Pd contact to ZnO(0001)
functional: ML-r2SCAN with HSE06 band edges
remark: this method failed a lab check
ΦBn: 0.74 eV

YSn₃ contact to 4H-SiC(0001)
functional: ML-r2SCAN with HSE06 band edges
remark: this method failed a lab check
ΦBn: 1.36 eV

ZrIr₃ contact to diamond(001)
functional: ML-r2SCAN with HSE06 band edges
remark: this method failed a lab check
ΦBn: 4.30 eV

ScAg contact to GaAs(001)
functional: ML-r2SCAN with HSE06 band edges
remark: this method failed a lab check
ΦBn: 0.30 eV

ScSn2 on GaN(000-1)
functional: ML-r2SCAN with HSE06 band edges
remark: this method failed a lab check
ΦBn: 0.44 eV

LaZn₅ contact to H-terminated diamond(001)
functional: ML-r2SCAN with HSE06 band edges
remark: this method failed a lab check
ΦBn: 4.27 eV

Ti₂Ga contact to InGaAs₂(110)
functional: ML-r2SCAN with HSE06 band edges
remark: this method failed a lab check
ΦBn: -0.21 eV

HfPt3 on CdZnTe2(110)
functional: ML-r2SCAN with HSE06 band edges
remark: this method failed a lab check
ΦBn: 0.57 eV